# Approximate values from a learned model for materials that may not exist

monoclinic Ra4Bi2O (P21/m) by ML-r2SCAN shifted to the HSE06 gap + spin-orbit coupling -> direct-transition absorption onset at α = 10 × 10⁴ cm⁻¹ 1.51 eV
triclinic Ca3Co2Fe(CO3)6 (P-1) by ML-r2SCAN+U shifted to the HSE06 gap -> direct-transition absorption onset at α = 10 × 10⁴ cm⁻¹ 6.29 eV
Li5La3Ag8Sn6F34 (Cmmm) by ML-r2SCAN shifted to the HSE06 gap -> direct-transition absorption onset at α = 10 × 10⁴ cm⁻¹ 4.44 eV
Ra2SiTe2Se2 (R-3) by ML-r2SCAN+rVV10 shifted to the HSE06 gap -> direct-transition absorption onset at α = 10 × 10⁴ cm⁻¹ 3.19 eV
tetragonal Rb2Y2Hf2Se6S3 (P4) by ML-r2SCAN+rVV10 shifted to the HSE06 gap -> direct-transition absorption onset at α = 10 × 10⁴ cm⁻¹ 2.89 eV
orthorhombic MnGa3WF12 (Cmce) by ML-r2SCAN+U shifted to the HSE06 gap -> direct-transition absorption onset at α = 10 × 10⁴ cm⁻¹ 5.26 eV
FrCoF6 (R-3) by ML-r2SCAN shifted to the HSE06 gap -> direct-transition absorption onset at α = 10 × 10⁴ cm⁻¹ 3.30 eV
rhombohedral Ba6ScTl(BO3)6 (R-3) by ML-r2SCAN shifted to the HSE06 gap -> direct-transition absorption onset at α = 10 × 10⁴ cm⁻¹ 4.96 eV
Mg2SnPBr3 (P21/m) by ML-r2SCAN+rVV10 shifted to the HSE06 gap -> direct-transition absorption onset at α = 10 × 10⁴ cm⁻¹ 2.77 eV
trigonal K2PoBr6 (P-31m) by ML-r2SCAN+rVV10 shifted to the HSE06 gap -> direct-transition absorption onset at α = 10 × 10⁴ cm⁻¹ 3.55 eV
triclinic C7H7ClN4O (P-1) by ML-r2SCAN+rVV10 shifted to the HSE06 gap -> direct-transition absorption onset at α = 10 × 10⁴ cm⁻¹ 4.11 eV
orthorhombic Rb5NdO4 (Pmmn) by ML-r2SCAN+rVV10 shifted to the HSE06 gap -> direct-transition absorption onset at α = 10 × 10⁴ cm⁻¹ 4.49 eV
tetragonal Ga2SiS5 (I-42d) by ML-r2SCAN+rVV10 shifted to the HSE06 gap -> direct-transition absorption onset at α = 10 × 10⁴ cm⁻¹ 4.41 eV
tetragonal RbNa2PSe4 (I-42m) by ML-r2SCAN+rVV10 shifted to the HSE06 gap -> direct-transition absorption onset at α = 10 × 10⁴ cm⁻¹ 3.91 eV
Ga4Sb3As (I-42m) by ML-r2SCAN shifted to the HSE06 gap -> direct-transition absorption onset at α = 10 × 10⁴ cm⁻¹ 2.09 eV
Ca4MnS3O (P21) by ML-r2SCAN+rVV10 shifted to the HSE06 gap -> direct-transition absorption onset at α = 10 × 10⁴ cm⁻¹ 3.33 eV
orthorhombic MnCr3O8 (Cmc21) by ML-r2SCAN+U shifted to the HSE06 gap -> direct-transition absorption onset at α = 10 × 10⁴ cm⁻¹ 2.14 eV
PdZrO3 (P63) by ML-r2SCAN+U shifted to the HSE06 gap -> direct-transition absorption onset at α = 10 × 10⁴ cm⁻¹ 3.05 eV
tetragonal MnSnI4 (P-421m) by ML-r2SCAN shifted to the HSE06 gap + spin-orbit coupling -> direct-transition absorption onset at α = 10 × 10⁴ cm⁻¹ 2.83 eV
monoclinic PuI2Cl2 (C2/m) by ML-r2SCAN+rVV10 shifted to the HSE06 gap -> direct-transition absorption onset at α = 10 × 10⁴ cm⁻¹ 1.63 eV
cubic ordered Cs0.25Rb1.75TeF8 (F-43m) by ML-r2SCAN shifted to the HSE06 gap + spin-orbit coupling -> direct-transition absorption onset at α = 10 × 10⁴ cm⁻¹ 7.21 eV
RbCuO (Cmcm) by ML-r2SCAN+rVV10 shifted to the HSE06 gap -> direct-transition absorption onset at α = 10 × 10⁴ cm⁻¹ 3.22 eV
monoclinic BO2 (P21/m) by ML-r2SCAN+rVV10 shifted to the HSE06 gap -> direct-transition absorption onset at α = 10 × 10⁴ cm⁻¹ 7.65 eV
Li2MgGeSe4 (I-4) by ML-r2SCAN shifted to the HSE06 gap -> direct-transition absorption onset at α = 10 × 10⁴ cm⁻¹ 3.53 eV